HfSi(110) contact on B4C(010) / ML-r²SCAN+rVV10 with HSE06 band edges (remark: this method failed a lab check) / electron Schottky barrier: 2.1 eV
Pm-3m NiAl(110) on P3121 BaZnO2(0001) / ML-r²SCAN+rVV10 with HSE06 band edges (remark: this method failed a lab check) / electron Schottky barrier: 1.0 eV
Pd(111) contact on Cu2O(111) / ML-r²SCAN+rVV10 with HSE06 band edges (remark: this method failed a lab check) / electron Schottky barrier: 1.0 eV
TiTc(110) contact on hexagonal CdS(11-20) / ML-r²SCAN+rVV10 with HSE06 band edges (remark: this method failed a lab check) / electron Schottky barrier: -0.1 eV